Please note that all values here are machine-learned estimates of the indicated method's results, not actual calculations or measurements. Some random noise has been added.

ML-estimated r²SCAN | the Al(111)-on-B-terminated ZrB<sub>2</sub>(0001) interface carrying 3.3e14 atoms/cm² of C (remark: not checked against measurements) | impurity-modified work of separation | about 2.42 J m⁻²
Evaluating the interstitial trapping energy (energy before capture minus energy after, neutral charge states throughout) for the Pt interstitial bound to the vacancy-centred Zn2V cluster in diamond cubic Si (Fd-3m) with ML-estimated HSE06 gives 3.7 eV.
Evaluating the binding energy (neutral pair from neutral constituents, positive means attraction) for In on Ge's site next to interstitial Co in zinc-blende SiGe (F-43m, an ordered alloy) with ML-estimated HSE06 gives 1.1 eV.
Within ML-estimated r2SCAN+rVV10, the relaxed separation work (lower of the values for leaving the impurity on the film or on the substrate) for the Zn(0001)/Al-terminated Ti<sub>2</sub>AlC(0001) stack with Mn at 12.4 atoms per nm² between the layers (remark: this method has passed no lab check, and failed one on pairs that react) comes to about 3.8 J m⁻².
Evaluating the pair binding energy (positive means attraction) for neutral pair from neutral constituents for a lithium–scandium defect pair (Li_i–Sc_i) in 2H-moly disulfide (P63/mmc, #194) with ML-estimated HSE06 gives 0.5 eV.
The segregation energy that ML-estimated r²SCAN assigns to one N atom in an interstitial position at the IrGe/SiGe(110) interface (remark: an idealized interface) is -0.8 eV.
For Sn occupying one Ge site at the TiSi/Ge(110) interface (remark: an idealized interface), we find the ML-estimated r²SCAN dopant segregation energy (best interface site relative to the semiconductor interior, negative if the interface is preferred) to be about 0.0 eV.
ML-estimated HSE06 puts the interstitial detachment energy (cost of moving the added interstitial far from the cluster, all species neutral) for a dopant-vacancy complex of composition B3V in Si with Mn at an interstitial site attached at 2.6 eV.
